{"compound": "SiGe (65.625% Ge)/In0.4375Al0.0625Ga0.5P heterostructure, strained to Si0.375Ge0.625 (001)", "method": "ML-HSE06 + SOC", "remark": "this method failed a lab check", "VBO (first layer relative to the second layer) [eV]": 0.7}
{"compound": "Ag1 Ba1 Se3 Y1", "space_group": "#63", "method": "ML-HSE06 with spin-orbit coupling where it matters, averaged at 300 K, over all directions", "average effective mass of holes with the HSE06 hybrid functional [m_0]": 0.6}